Approximate values from a learned model for known or invented materials (not first-principles results):

ML-r²SCAN with HSE06 band edges predicts that the HfGe/3C-SiC(110) interface (remark: this method failed a lab check) has an electron barrier of 0.44 eV.